Hf5Sn3 on β-Ga2O3(001)
functional: ML-r2SCAN with HSE06 band edges
remark: this method failed a lab check
E_c − E_F at the interface: -0.06 eV

Ce(111)/Si₂N₂O(110) stack
functional: ML-r2SCAN+rVV10
remark: this method failed a lab check
work of interfacial separation per unit area: 2.56 J m⁻²

orthorhombic BaSiN₂(010) with a cubic PbTe(100) overlayer
functional: ML-r2SCAN+rVV10
remark: this method failed a lab check
interface separation energy: 0.44 J m⁻²

amorphous Si₅₀Ti₄₆In₄
functional: ML-r2SCAN with HSE06's shift
remark: a learned potential made the glass; this method failed a lab check
predicted Tauc optical gap: 2.74 eV

CuPd(110)/TiAl-terminated Ti₃AlC(001) stack
functional: ML-r2SCAN+rVV10
remark: this method failed a lab check
work of interfacial separation per unit area: 3.77 J m⁻²

ordered RhSb₁.₅P₀.₅ [#6]
functional: ML-r2SCAN meta-GGA
remark: without LO-TO splitting
ω_max(Γ): 343 cm-1

MoIr₃ contact on AlP(001)
functional: ML-r2SCAN meta-GGA
interface energy per unit area: 1.12 J m⁻²

amorphous SiO₂/HfO₂ with a dipole layer of W oxide
functional: ML-r2SCAN meta-GGA
remark: a learned potential made the glass; this method failed a lab check; the HfO2 is largely crystalline
shift in threshold voltage: -0.222 V